# Values estimated by a neural network for materials that may not exist (not simulated directly)

hexagonal MoTe2(0001)/cubic CaS(100) interface | ML-r²SCAN+rVV10 with HSE06 band edges | valence band lineup (MoTe2 measured from CaS) 0.45 eV